Estimated by a model fitted to DFT

Task: estimate the estimated r2SCAN+rVV10 result for Im-3m W(110) on Pm-3m HoTl(110).
Answer: ideal work of separation (W_sep) 3.33 J m⁻²